Properties predicted by machine learning for known or invented materials (not first-principles results):

When AgGa5Se8 (P-42m, No. 111) is calculated with ML-r2SCAN+rVV10, the zero-point energy correction is 28.8 meV/atom.